{"formula": "rhombohedral AlGaSi₂Ni₄", "sg": "R3̄m", "xc": "ML-r²SCAN", "intrinsic resistivity at 300 K [uOhm cm]": 9.6}